Estimates, from a fitted model

For each compound: ML-estimated band-gap energy [electron-volts]; ML-estimated enthalpy of formation [eV/atom]; ML-estimated bulk modulus B [GPa]
I1 La1 O2 Sr1 = 4.7, -3.15, 49.8
Fe3 I5 O4 Sr2 = 2.0, -1.58, 30.5
tetragonal Ag1.96Na0.04GaScTe4 (I-4) = 1.2, -0.57, 37.7
Cd1 Cu2 S4 Ti1 = 1.7, -0.82, 70
LiInI3.75P0.25O12 = 4.3, -0.79, 31.6
K0.4Tl0.6NaSe = 1.9, -0.96, 20.7
LiIn0.03Ga0.97S2 = 4.0, -1.22, 49.5
Ag1 N2 O8 V1 = 2.5, -0.71, 28.1
Cd2.94Zn0.06P2 = 0.68, -0.21, 65
Ge0.9Sn0.1S = 1.5, -0.35, 34.1
Al1 O6 Sm3 = 5.6, -3.75, 146
Br3 O6 Sm3 W1 = 3.3, -2.98, 92
Zn0.9S0.85Ga0.15P0.1 = 2.7, -0.92, 73
rhombohedral Li1 O3 Sc1 (R-3) = 4.3, -2.66, 99
cesium strontium chloride (CsSrCl3) = 7.8, -2.66, 22.2
Al0.92Ga0.08H3O3 = 7.3, -1.90, 72
Cd1 La2 O10 Ti3 = 3.3, -3.28, 143
Fe1 S4 Te1 = 1.3, -0.22, 28.5
Cu1 Hf1 Rb1 S3 = 1.6, -1.46, 44.0
Ag0.08Na0.92IO3 = 3.5, -0.92, 32.2
Ho3 K2 O7 Sb3 = 1.9, -2.53, 64
Ag2Hg0.86Sr0.14GeS4 = 1.9, -0.37, 52
Rb4(IrSe5)3 = 1.4, -0.62, 24.0
Ga1.74Sb0.26Te0.15 = 0.74, -0.11, 51
Cs2.8Rb0.2SbSe4 = 2.1, -1.03, 13.6
Cs4 Ga2 P5 Se17 = 2.1, -0.68, 16.2
cubic Ce0.4Pr0.6O1.875 (Fm-3m) = 3.1, -3.63, 170
Ag1.3K0.7Se = 1.1, -0.63, 35.1
Ca8 O27 Ru6 Ti2 Y2 = 0.73, -2.61, 170
Br6Sn4S = 2.6, -0.78, 20.9
C1 Ge2 = 1.6, 0.23, 138
CsYbMg0.04Zn0.96S3 = 2.7, -1.72, 32.6